Estimates from a network trained on simulations for real and hypothetical materials (not first-principles results):

ErCd2 [P6/mmm], Cd and Er on each other's sites, charge: 0 | ML-r2SCAN | formation energy of a close antisite pair: 1.76 eV
Be$_4$MgS$_5$ [P3m1, no. 156], Be$_\text{i}$, growth conditions giving the lowest defect formation energy | ML-r2SCAN with HSE06 band edges (remark: further charges may be stable) | formation energy for E$_F$ in the middle of the band gap: 1.94 eV
Ca(111) on Ca-ended CaSnO3(010) (orthorhombic perovskite structure) | ML-r2SCAN+rVV10 (remark: this method failed a lab check) | ideal work of separation (W$_{sep}$): 1.39 J/m²
K-doped hcp-Co at 450 K | ML-r2SCAN | free energy change per solute atom on segregation from the bulk to grain boundaries: -1.76 eV
C$_8$H$_{12}$Br$_2$N$_4$Zn [P$\bar{1}$, no. 2] | ML-r2SCAN+rVV10 | estimated VBM–CBM gap: 3.55 eV
amorphous Si45Y38Ta17 oxide | ML-r2SCAN (remark: a learned potential made the glass) | E$_{form}$: -3.26 eV/atom
monolayer α-In2Se3 (octahedral In down) on Re(0001) | ML-r2SCAN+rVV10 | unrelaxed work of separation W$_{sep}$: 2.92 J/m²
SnAgCa(101) surface [Pnma, no. 62] | ML-RPBE | N adsorption energy (RPBE): 0.49 eV
Mo5Si3 on Ge(111) | ML-r2SCAN with HSE06 band edges (remark: this method failed a lab check) | Schottky barrier height for electrons: 0.64 eV
NbFeCuB2 [P3m1] | ML-r2SCAN | Drude plasma frequency: 2.69 eV
amorphous P$_{14.5}$Hf$_{13.8}$La$_{3.1}$O$_{68.6}$ | ML-r2SCAN with HSE06's shift (remark: a learned potential made the glass; this method failed a lab check) | estimated E$_g$ (Tauc): 6.27 eV
amorphous Si$_{31.4}$Sr$_{4.1}$Ga$_{1.5}$O$_{51.1}$N$_{12}$ | an ML model of a learned potential | mass density: 2.72 g/cm³
SrNiFeF7 [Cc] | ML-r2SCAN+U and HSE06 | high-frequency dielectric constant: 2.36
Ru (elemental ruthenium) [P6$_3$/mmc, no. 194], copper dissolved at low concentration | ML-r2SCAN | solution enthalpy referenced to the pure solute element: 0.90 eV
P$_2$O$_5$ (phosphorus(V) oxide) [Pnma, no. 62], N$_\text{O}$ | ML-r2SCAN+rVV10 with HSE06 band edges (remark: further charges may be stable) | (0/1-) charge transition level above the VBM: 2.26 eV
Zn$_3$(PO$_4$)$_2$ (trizinc bis(orthophosphate)) [C2/c, no. 15], (11$\bar{2}$) facet, from the bulk band edges | ML-HSE06 | ionization energy: 8.91 eV